Ni3B in Cmcm, orthorhombic by ML-DFT-r2SCAN → predicted band gap 0.00 eV
Sr2Ni3Si (01-12) in P-3m1, trigonal by ML-DFT-r2SCAN → work function 3.00 eV
a-B0.62Si0.38O0.95N0.49 by ML-r²SCAN+rVV10 (remark: a learned potential made the glass) → Young's modulus 71 GPa
a-Sc2O3-Bi2O3 (29 mol% Bi2O3, balance Sc2O3) by ML-r²SCAN+rVV10 (remark: a learned potential made the glass) → Young's modulus 98 GPa